According to ML-r²SCAN with HSE06 band edges, O on the F site in Al2Pd(BO3)2F2 (I4_1/amd) (under the most favorable growth conditions for the defect) (remark: further charges may be stable) has a formation energy for EF in the middle of the band gap of 1.95 eV.
At the ML-r²SCAN level, NbP (P4/n) shows a B0 of 180 GPa.
At the ML-r²SCAN+rVV10 level, Cs2VTe3 (C2/m) shows a B0 of 13.6 GPa.
According to ML-r²SCAN, Zr2Cu2Hf (P1) has an intraband plasma frequency of 2.35 eV.
At the ML-r²SCAN level, Ac2ZnIn2O8 (Ama2) shows a B0 of 123 GPa.
At the ML-r²SCAN level, spinel La2CdSe4 shows a clamped-ion dielectric permittivity ε(∞) of 6.37.
According to ML-r²SCAN+rVV10, Hf(0001) on KTaO3(110) (cubic perovskite structure) (remark: this method failed a lab check) has an ideal work of separation of 2.20 J/m².
At the ML-r²SCAN+rVV10 level, NaLa2Se3 (P-3m1) shows an elastic shear modulus of 26.0 GPa.
According to ML-r²SCAN, Zr2TaC (P6_3/mmc) has a predicted energy gap of 0.00 eV.
At the ML-r²SCAN level, non-crystalline Mo70Ni9Ti21 (remark: a learned potential made the glass) shows a mass density of 8.75 g/cm^3.
According to ML-r²SCAN+U, a neutral vacant C site in SnCO3 (R-3c) (μ_C at the C-rich limit) has an E_form of 5.04 eV.
According to ML-GGA-PBEsol, LaTm2ScTl2O6 (R-3m) has a resistivity ρ at 300 K of 27.2 μΩ cm.